Learned estimates of DFT results (not calculations).

Task: estimate the ML-r²SCAN result for PHfGaO6 (P-31c).
Answer: normal-incidence reflectance below the band gap 0.108